Neural-network predictions for real and hypothetical materials (not calculations).

ML-r²SCAN+rVV10 gives AgMg(110) on TaN(10−10) (tungsten carbide structure) (remark: this method failed a lab check) a work of interfacial separation per unit area of 1.64 J/m².